Estimates, from a fitted model

ML-estimated mean atomic volume [Å³]
TlBrH2F10 13.8
MgPrCo2O6 10.1
K5TbAg2F10 17.2
LuNi2Ge2 15.5
cubic MnSbAu2 (Fm-3m) 18.7
YH7C2SO8 9.9
I2PtS2O4 23
monoclinic CaSiP2O8 (C2/m) 11.0
As7O8F35 14.7
KH6Se6SIO4 18.5
RbZn3As3H8O15 11.6
NiTe2Ir2O10 11.4
DyOsC (P42/mmc) 15.5
AgSnSe 23
LaMgH3SO7 10.4
orthorhombic Ca0.07Er0.93MnO3 (Pnma) 11.4
V0.39Pt0.61B2 8.9
Ag3Y(BO3)2 12.7
Li2NaAlF6 10.4
NaGdTeO4 15.6
NbReBi2O9 13.9
MoNCl3O2 (C2/c) 22
Al3NTeO9 11.9
NaMgAsH2O5 10.9